Estimates, from a fitted model

# ML-estimated atomic volume [Å³]; ML-estimated melting point T_m [K]; ML-estimated indentation hardness [GPa]; ML-estimated modulus of compression [gigapascals]
Pd2Te5 | 24.9, 954, 1.96, 63
Nd2Ni0.2Co2.8Ge5 | 17.10, 1451, 5.4, 116
TaH8N4Cl | 10.37, 606, 1.48, 21.1
H2W3S3O16 (C2) | 12.97, 731, 3.44, 29.4
Y2Tl | 27.8, 1661, 1.79, 59
HfSnSb4Te3S | 29.3, 1025, 1.35, 34.4
CdLa2NiS5 | 21.7, 1567, 2.90, 70
NaGaSi | 21.6, 896, 2.99, 38.4
Cu5Zn2(BO3)4F2 | 10.43, 1384, 7.1, 104
tetragonal Ba3Ta2O7 (I4/mmm) | 14.93, 2004, 6.2, 142
AgSbGeH4Se | 16.95, 538, 1.54, 23.3
GaO9Ta3 | 11.45, 1858, 10.7, 203
DyLiSi | 19.82, 1646, 4.58, 65
Ca0.405Cu0.168Sr0.168Ba0.259F2 | 14.64, 1376, 3.10, 66
Na2AsHMnO3F4 | 12.27, 834, 1.82, 47.7
CsH4CN3 | 11.32, 594, 1.78, 23.1
Sb8InAuBr9 | 32.8, 563, 0.93, 19.7
rhombohedral Al8Se3 (R-3m) | 20.4, 1081, 2.97, 63
Hf3ScO | 18.09, 2203, 7.2, 132
Rb2MgCl4 | 28.7, 857, 0.500, 23.1
HoGeTaO6 | 11.84, 1927, 8.7, 180
W4MnGa6Ge6 | 15.78, 1314, 6.3, 135
NiH5C2NbO3 | 10.41, 701, 3.48, 28.9
VGa2H16C4S4N4 | 11.07, 550, 1.99, 16.9
BaYAlO4 | 14.45, 2031, 7.5, 118
ZnSnRh2 | 14.89, 1661, 4.98, 181
monoclinic Li2CdB8H10N2 (C2/c) | 9.63, 670, 2.62, 24.6
AlNi2Ge2 | 14.11, 1264, 6.1, 133
Pt4Re7Ge6 | 14.99, 1606, 7.7, 231
Sr6Ta2Se3O17 | 14.93, 1620, 4.47, 69
TaGa2Co | 14.16, 1527, 5.6, 172
H4WOCl6 | 18.20, 380, 1.23, 13.0